cubic Al2In3Ga3N8 (space group Fm-3m, #225)
functional: ML-HSE06
estimated band gap: 1.87 eV

trigonal CsTlRe2O8 (space group P-3m1, #164)
functional: ML-HSE06
estimated band gap: 5.07 eV